Surrogate-model predictions

Task: estimate the estimated r2SCAN+rVV10 result for a film of cubic Al(100) on rhombohedral Bi2Te2Se(0001) (remark: this method failed a lab check: work of separation).
Answer: work of separation 0.43 J/m²

Q: What does estimated r2SCAN+rVV10 give for a film of cubic HfRu(100) on cubic V3Ge(110)?
A: The work of separation is 5.38 J/m².

Task: estimate the estimated r2SCAN+rVV10 result for Pm-3m HoTl(100) on I4/mmm In(001).
Answer: work of separation 2.08 J/m²

Q: What does estimated r2SCAN+rVV10 give for a film of hexagonal WC(10-10) on rhombohedral NaScO2(10-14) (remark: this method failed a lab check: work of separation)?
A: The work of separation is 0.79 J/m².

Q: What does estimated r2SCAN+rVV10 give for a film of hexagonal Sr(0001) on cubic TbZn(111)?
A: The work of separation is 1.4 J/m².

Task: estimate the estimated r2SCAN+rVV10 result for a film of tetragonal In(101) on orthorhombic IrSi(101).
Answer: work of separation 1.96 J/m²

Q: What does estimated r2SCAN+rVV10 give for a film of orthorhombic AuSn4(001) on orthorhombic Ag2SO4(111) (remark: this method failed a lab check: work of separation)?
A: The work of separation is 0.82 J/m².

Q: What does estimated r2SCAN+rVV10 give for a film of tetragonal BaNb7O9(001) on cubic Ag(111)?
A: The work of separation is 1.07 J/m².

Task: estimate the estimated r2SCAN+rVV10 result for I4/mcm Mo5Si3(101) on P4/mmm FePd(101).
Answer: work of separation 3.93 J/m²

Task: estimate the estimated r2SCAN+rVV10 result for a film of hexagonal Co(0001) on tetragonal Co2B(101).
Answer: work of separation 4.07 J/m²

Task: estimate the estimated r2SCAN+rVV10 result for a film of cubic KMgF3(100) on cubic AlP(100).
Answer: work of separation 0.99 J/m²

Q: What does estimated r2SCAN+rVV10 give for a film of hexagonal Ta2GaC(0001) on cubic GaN(111)A (remark: this method failed a lab check: work of separation)?
A: The work of separation is 5.2 J/m².